- Au₂Ba₂BiP (No. 187): ML-r²SCAN+rVV10 reflectance (450 nm) 41 %
- P₂Rh₅ (No. 15): ML-r²SCAN reflectance (450 nm) 53 %
- PdPt₈Sc₂VYZn (No. 139): ML-r²SCAN reflectance (450 nm) 57 %
- C₄GaLu₈ (No. 60): ML-r²SCAN reflectance (450 nm) 40 %